Machine-learning estimates, not calculations

- diamond-cubic Ge (Fd-3m), single Te atom replacing Ge with a single S atom replacing Ge as its nearest neighbour: ML-estimated HSE06 binding energy of the +2 complex 1.47 eV
- ZrO2 (P21/c), Zn atom at an interstitial site, q = +2, monoclinic: ML-estimated r2SCAN hopping barrier for long-range diffusion 2.22 eV
- zinc-blende InP, C_P substitution paired with an extra, interstitial P atom: surrogate HSE06 binding energy evaluated at mid-gap 1.14 eV
- m-HfO2, Lu on Hf's site next to a vacancy of Hf: surrogate HSE06 (remark: shallow levels aren't counted) distance of the -1/-3 level below the conduction band 3.51 eV
- diamond cubic Si (Fd-3m), Si vacancy in the first coordination shell of one Na atom in an interstitial position: ML-HSE06 (remark: shallow levels aren't counted) ε(-1/-2) − E_V 1 eV
- tetragonal SrTiO3, Ge on Sr's site next to Mg on Ti's site: estimated HSE06 (remark: shallow levels aren't counted) ε(0/-2) above the valence band maximum 2.4 eV
- zinc-blende GaAs, nearest-neighbor pair of substitutional zinc on the gallium sublattice and a barium atom occupying a gallium site: ML-estimated HSE06 complex binding energy, Ba_Ga(+1) + Zn_Ga(-1) → Ba_Ga–Zn_Ga(0) 0.45 eV
- wurtzite GaN (P63mc), substitutional C on the N sublattice next to a Ni atom at an interstitial site: ML-estimated HSE06 reaction energy gain for C_N(-1) + Ni_i(+2) → C_N–Ni_i(+1) 1.8 eV
- 4H-SiC, selenium at the carbon position complexed with vanadium at the carbon position: ML-HSE06 (remark: shallow levels aren't counted) (3+/2+) defect level below the bottom of the conduction band 2.03 eV
- C, vacancy-mediated Sb_C (V_C partner) in the +1 charge state, diamond-cubic: ML-r2SCAN migration enthalpy 10.88 eV
- β-Ga2O3 (C2/m), Hf_Ga-Y_Ga complex: estimated HSE06 charge-conserving binding energy for Hf_Ga(+1) + Y_Ga(0) → Hf_Ga–Y_Ga(+1) 0.07 eV
- alpha-quartz SiO2, Ca on Si's site next to F on O's site: ML-estimated HSE06 binding energy for Ca_Si(-2) + F_O(+1) → Ca_Si–F_O(-1) 4.2 eV
- ZnS, Zn-site W with an adjacent Zn vacancy, q = +2, zinc-blende: ML-HSE06 activation energy for migration 2.06 eV
- zircon-type ZrSiO4, one Al atom in place of a host Zr atom and substitutional Mn on the Zr site side by side: estimated HSE06 pair binding energy at total charge -3 -0.5 eV
- rutile tin dioxide, vanadium hopping between interstitial positions, charge state +2: estimated r²SCAN migration barrier 1.01 eV
- cubic BN, complex of the C-on-N substitution and Zr substituting for B at nearest-neighbour separation: estimated HSE06 (remark: shallow levels aren't counted) ε(+1/0) referenced to the valence band edge 0.48 eV
- fluorite CeO2, 1NN complex of Si occupying one O site with the Li interstitial: ML-predicted HSE06 reaction energy gain for Si_O(0) + Li_i(+1) → Si_O–Li_i(+1) 0.43 eV
- zinc-blende GaP, As on Ga's site next to Re on Ga's site: ML-predicted HSE06 (remark: shallow levels aren't counted) location of ε(+1/0) above the valence band edge 1.15 eV
- 2H-WS2 (P63/mmc), Ca_W-V_W pair: surrogate HSE06 binding energy (positive if they attract) (Ca_W(-1) + v_W(-1) → Ca_W–v_W(-2)) 1.67 eV
- B4 ZnO, N_O substitution paired with Y at a Zn site: ML-HSE06 (remark: shallow levels aren't counted) +1/0 ionization level above the VBM 0.82 eV
- bixbyite Y2O3, Si at an Y site beside As substituting for O: ML-estimated HSE06 energy lowering upon pairing, As_O(+2) + Si_Y(+1) → As_O–Si_Y(+3) 1.67 eV
- BAs (F-43m), Li hopping via vacancies, zinc-blende, on B's site, paired with a vacancy of B, charge +1: ML-predicted r2SCAN migration barrier 3.23 eV
- rutile GeO2 (P42/mnm), nearest-neighbour pair of Be on the Ge sublattice and Te occupying one O site: surrogate HSE06 charge-conserving binding energy for Be_Ge(-1) + Te_O(0) → Be_Ge–Te_O(-1) 2.2 eV
- HfZrO4, mobile interstitial Cu carrying total charge +1, ordered ferroelectric: ML-r2SCAN activation energy for migration 1.22 eV
- ZnSe, +1 state of mobile interstitial Mn, zinc-blende: ML-r2SCAN migration barrier 0.5 eV
- fluorite CaF2, In on Ca's site next to interstitial Cr: ML-HSE06 fixed-charge binding energy (q = +3) -0.63 eV
- α-Al2O3, S_O-O_i complex: estimated HSE06 binding energy (positive if they attract) (S_O(+3) + O_i(+1) → S_O–O_i(+4)) 2.24 eV
- 2H-MoS2 (P63/mmc), complex of K occupying one Mo site and the Cu interstitial at nearest-neighbour separation: ML-estimated HSE06 (remark: shallow levels aren't counted) (0/-1) level measured from the valence band maximum 0.46 eV
- wurtzite AlN, interstitial Mn next to interstitial Ni: ML-predicted HSE06 binding energy for E_F pinned at the conduction band's bottom 0.77 eV
- cubic In2O3, Mg_In-Ni_i pair: ML-estimated HSE06 defect-pair binding energy for Mg_In(-1) + Ni_i(+2) → Mg_In–Ni_i(+1) 1.41 eV
- hexagonal La2O3, C on La's site next to Y on La's site: ML-estimated HSE06 (remark: shallow levels aren't counted) depth of the +3/+2 level below the CBM 4.8 eV
- rock-salt MgO, hydrogen atom at an interstitial site beside tin in place of one magnesium atom: surrogate HSE06 binding energy, neutral complex from neutral partners 1.83 eV